ML estimates for known or invented materials:

When Lu(ClO₄)₃·3H₂O (P1̄, no. 2) is calculated with ML-r2SCAN, the electron mass (along c) is 0.66 m_e.
We ran ML-r2SCAN+rVV10 on RbMgBS₃ (Pm, no. 6) and found that its electron mass (along c) is 1.49 m_e.
We ran ML-r2SCAN+rVV10 on ordered Cd₀.₅Hg₀.₅Bi₂B₂O₇ (P2₁, no. 4) and found that its electron mass (along c) is 1.12 m_e.
We ran ML-r2SCAN on Rb3AgCr2O8 (P-3m1) and found that its electron mass (along c) is 16.0 m_e.
When Mg2VF6 (P42/mnm) is calculated with ML-r2SCAN+U, the electron mass (along c) is 0.52 m_e.
When InSi₃N₅ (Cc, no. 9) is calculated with ML-r2SCAN, the electron mass (along c) is 0.39 m_e.
When HoCrSe₃ (holmium chromium selenide) (Cmc2₁, no. 36) is calculated with ML-r2SCAN+rVV10, the electron mass (along c) is 1.15 m_e.
When Rb3Li2TlCl6 (C2/c) is calculated with ML-r2SCAN+rVV10, the electron mass (along c) is 0.95 m_e.
We ran ML-r2SCAN+U on BaMn2F6 (P-31m) and found that its electron mass (along c) is 0.56 m_e.
We ran ML-r2SCAN on Li₂CaAl₄Si₄O₁₆ (Iba2, no. 45) and found that its electron mass (along c) is 0.51 m_e.
We ran ML-r2SCAN on Ta₃V₆TeO₂₄ (R3, no. 146) and found that its electron mass (along c) is 2.30 m_e.
We ran ML-r2SCAN+rVV10 on Sr₂(CN₂)F₂ (P6₃/mmc, no. 194) and found that its electron mass (along c) is 0.66 m_e.
We ran ML-r2SCAN on Ac5C2Br9 (P-1) and found that its electron mass (along c) is 1.16 m_e.
We ran ML-r2SCAN on Sc₃RhS₆ (scandium rhodium sulfide) (F222, no. 22) and found that its electron mass (along c) is 0.78 m_e.
We ran ML-r2SCAN on LiSbS2 (C2/c) and found that its electron mass (along c) is 0.30 m_e.
When RbCd₂GaF₈ (rubidium cadmium gallium fluoride) (Cmmm, no. 65) is calculated with ML-r2SCAN, the electron mass (along c) is 0.52 m_e.
We ran ML-r2SCAN+U on Ni2FeOsO6 (R3) and found that its electron mass (along c) is 2.9 m_e.
We ran ML-r2SCAN+rVV10 on NdBiO2I2 (P4mm) and found that its electron mass (along c) is 1.55 m_e.
When CaYCuSe₂S (Cmcm, no. 63) is calculated with ML-r2SCAN, the electron mass (along c) is 1.09 m_e.
When BaPb₂Se₃ (barium lead selenide) (C2, no. 5) is calculated with ML-r2SCAN+rVV10, the electron mass (along c) is 0.43 m_e.
When AgScSnS₃ (silver scandium tin sulfide) (Pnma, no. 62) is calculated with ML-r2SCAN, the electron mass (along c) is 1.20 m_e.
When Rb₂TiO₂S (Cmcm, no. 63) is calculated with ML-r2SCAN, the electron mass (along c) is 0.72 m_e.
When LiBa₃US₆ (lithium barium uranium sulfide) (R3̄c, no. 167) is calculated with ML-r2SCAN+rVV10, the electron mass (along c) is 2.83 m_e.
We ran ML-r2SCAN+U+rVV10 on ZnAl2Br8 (C2/m) and found that its electron mass (along c) is 0.60 m_e.